Estimates, from a fitted model

Columns: ML-estimated formation enthalpy per atom [eV/atom]; ML-estimated point of fusion [K]
B3Ir, -0.14 1836
NbAl1.8Cu0.2 intermetallic (space group P63/mmc), -0.42 1748
Cu3Rh, -0.01 1333
Sc0.94Eu0.06Al3, -0.46 1677
CsBrCl2, -1.27 446
Li2Zn6Si3P2O18, -2.50 1418
Ta8P2O25, -2.98 1834
Ca6Sc23 intermetallic, -0.05 1345
beryllium molybdenum oxide BeMoO4, -2.32 1308
europium palladium fluoride EuPdF4 (space group I4/mcm), -2.92 1213
lithium iron oxide Li3FeO3 (space group P21/c), -2.02 1327
Y2H5, -0.68 1448
Tb2CF2, -2.70 1980
europium lutetium oxide EuLuO3, -3.71 2503
cerium carbide CeC (space group Fm-3m), -0.48 2218
Y2Fe3H15, -0.24 897